Compound; Functional; Remark; Result
Ti2Ga on InAlAs2(110); ML-r²SCAN with HSE06 band edges; this method failed a lab check; φBn 0.35 eV
ZrN(100)/single-layer GaTe contact; ML-r²SCAN+rVV10 with HSE06 band edges; this method failed a lab check; φBn 0.30 eV
SiBPLaOx glass (Si:B:P:La = 71:12:11:6); ML-r²SCAN+rVV10; a learned potential made the glass; mass density ρm 2.47 g/cm3
Pm-3m CoGa(110) on Fm-3m CaO(100), fit 2; ML-r²SCAN+rVV10; this method failed a lab check; work of separation 0.74 J m-2